Machine-learning estimates for known or invented materials (not calculations).

ML-r²SCAN+rVV10 predicts that B0.57Hf0.26Li0.17O1.46 glass (remark: a learned potential made the glass) has a mass density ρ_m of 4.50 g/cm³. ML-r²SCAN+rVV10 predicts that amorphous Si64B19La11Zn6 oxide (remark: a learned potential made the glass) has a mass density ρ_m of 2.84 g/cm³. ML-r2SCAN meta-GGA predicts that amorphous Ti74B26 (remark: a learned potential made the glass) has a mass density ρ_m of 4.50 g/cm³. ML-r²SCAN+rVV10 gives amorphous Si25As21Se54 (remark: a learned potential made the glass) a mass density ρ_m of 3.57 g/cm³. ML-r2SCAN meta-GGA gives amorphous Ge65Ni23P12 (remark: a learned potential made the glass) a mass density ρ_m of 5.72 g/cm³. ML-r²SCAN+rVV10 predicts that Mg0.38Si0.31B0.22Al0.09O1.465 glass (remark: a learned potential made the glass) has a mass density ρ_m of 2.61 g/cm³. ML-r²SCAN+rVV10 predicts that amorphous Zr42B22Al19Ca17 oxynitride with 28% N (remark: a learned potential made the glass) has a mass density ρ_m of 4.05 g/cm³. ML-r²SCAN+rVV10 gives Si0.53Y0.47OxNy glass (N/(N+O) = 0.42) (remark: a learned potential made the glass) a mass density ρ_m of 4.08 g/cm³. ML-r²SCAN+rVV10 predicts that Ag8S92 glass (remark: a learned potential made the glass) has a mass density ρ_m of 2.61 g/cm³. ML-r²SCAN+rVV10 predicts that Zr0.6Al0.26Y0.09Hf0.05O1.825 glass (remark: a learned potential made the glass) has a mass density ρ_m of 5.23 g/cm³. ML-r²SCAN+rVV10 gives Al0.38Si0.24B0.23Sr0.15O1.545 glass (remark: a learned potential made the glass) a mass density ρ_m of 2.82 g/cm³. ML-r²SCAN+rVV10 gives a-(TeO$_{2}$)$_{0.883}$(La$_{2}$O$_{3}$)$_{0.067}$(Nb$_{2}$O$_{5}$)$_{0.05}$ (remark: a learned potential made the glass) a mass density ρ_m of 5.53 g/cm³. ML-r²SCAN+rVV10 predicts that amorphous P77La23 oxide (remark: a learned potential made the glass) has a mass density ρ_m of 3.41 g/cm³. ML-r²SCAN+rVV10 predicts that amorphous Nb62Ta38 oxide (remark: a learned potential made the glass) has a mass density ρ_m of 5.31 g/cm³. ML-r²SCAN+rVV10 gives Si0.56Al0.22P0.22O2 glass (remark: a learned potential made the glass) a mass density ρ_m of 2.32 g/cm³. ML-r²SCAN+rVV10 predicts that Si0.63B0.16Na0.16Al0.05O1.655 glass (remark: a learned potential made the glass) has a mass density ρ_m of 2.22 g/cm³. ML-r²SCAN+rVV10 gives amorphous Sn82Zn18 oxide (remark: a learned potential made the glass) a mass density ρ_m of 6.47 g/cm³. ML-r²SCAN+rVV10 predicts that Y0.68Nb0.24La0.08O1.74 glass (remark: a learned potential made the glass) has a mass density ρ_m of 5.27 g/cm³. ML-r²SCAN+rVV10 predicts that Si0.93Al0.07OxNy glass (N/(N+O) = 0.12) (remark: a learned potential made the glass) has a mass density ρ_m of 2.37 g/cm³. ML-r²SCAN+rVV10 gives Al0.51Mg0.37Ge0.12O1.375 glass (remark: a learned potential made the glass) a mass density ρ_m of 3.31 g/cm³. ML-r²SCAN+rVV10 gives amorphous Si68Sr22Cr10 oxynitride with 51% N (remark: a learned potential made the glass) a mass density ρ_m of 3.42 g/cm³. ML-r²SCAN+rVV10 predicts that Te0.45Si0.34Ti0.21O2 glass (remark: a learned potential made the glass) has a mass density ρ_m of 4.14 g/cm³. ML-r2SCAN meta-GGA gives amorphous Ni43B35Fe22 (remark: a learned potential made the glass) a mass density ρ_m of 7.56 g/cm³. ML-r²SCAN+rVV10 gives Zn0.75In0.16Si0.09O1.17 glass (remark: a learned potential made the glass) a mass density ρ_m of 5.50 g/cm³. ML-r²SCAN+rVV10 gives amorphous Zr82Nb18 oxide (remark: a learned potential made the glass) a mass density ρ_m of 5.40 g/cm³. ML-r²SCAN+rVV10 gives As20S3Se55Ta22 glass (remark: a learned potential made the glass) a mass density ρ_m of 6.12 g/cm³. ML-r2SCAN meta-GGA predicts that amorphous Fe37Co18B41C4 (remark: a learned potential made the glass) has a mass density ρ_m of 7.00 g/cm³. ML-r²SCAN+rVV10 predicts that Si0.36Al0.25Mg0.24Zr0.15OxNy glass (N/(N+O) = 0.06) (remark: a learned potential made the glass) has a mass density ρ_m of 3.26 g/cm³. ML-r²SCAN+rVV10 gives amorphous Si88Ge7Zr5 oxynitride with 59% N (remark: a learned potential made the glass) a mass density ρ_m of 3.09 g/cm³. ML-r²SCAN+rVV10 gives amorphous Co59Ta26Ca15 oxide (remark: a learned potential made the glass) a mass density ρ_m of 6.15 g/cm³. ML-r²SCAN+rVV10 gives Sr0.5Hf0.5O1.5 glass (remark: a learned potential made the glass) a mass density ρ_m of 6.74 g/cm³. ML-r²SCAN+rVV10 predicts that amorphous S20Ta80 (remark: a learned potential made the glass) has a mass density ρ_m of 14.54 g/cm³.